Approximate values from a learned model for known or invented materials (not simulated directly)

[ML-r²SCAN] Ca3Co3Ag2PtO12 in P-1: shear elastic modulus = 46.4 GPa
[ML-r2SCAN+rVV10 and HSE06] Fr₆AtBrO₂ in P2/m: static dielectric constant κ = 9.5
[ML-HSE06] TbAuO₃ in Pnma: high-frequency relative permittivity = 5.05
[ML-DD-r2SCANH with spin-orbit coupling] Ra₂SiO₄ in Pnma: estimated band gap = 7.42 eV
[ML-r²SCAN] ScNi₂Ga contact on H-terminated diamond(111): interfacial energy γ = 0.10 J/m2
[ML-PBEsol] MnRhB₄ in Pmma: bulk modulus B0 = 297 GPa
[ML-r²SCAN] YCuAgAsS₃ in P2/m: effective mass of electrons = 0.44 m_0
[ML-r²SCAN] Mo4VSe8 in P63/mmc: bulk modulus B0 = 70 GPa
[ML-r2SCAN+rVV10] Zn₂BeCl₆ in C2/c: bulk modulus B0 = 15.8 GPa
[ML-r²SCAN] C₁₄H₁₅BrN₂O₄ in P2₁, (102̄) face: E_vac − E_VBM = 5.58 eV
[ML-r²SCAN] BaAu₆Si in R3̄m, neutral vacant Au site (VAu), μ_Au at the Au-rich limit: energy of formation = 0.39 eV
[ML-r²SCAN] Hg₄Mn₅Bi₆Te in F4̄3m: bulk modulus B0 = 42.1 GPa